These calculated values have been blurred a little, so none is exact

approximate HSE06 gives a complex of Ge at an Al site and Mg replacing an Al atom in α-Al2O3 (remark: some electrons of Ge_Al–Mg_Al(-3) may be the host's own) a -2/-3 charge-state transition energy above the VBM of 8.55 eV.